ML-r²SCAN+rVV10 gives the C(001) (diamond structure)/Co(0001) interface (remark: this method failed a lab check) a wetting angle θ of 60 deg.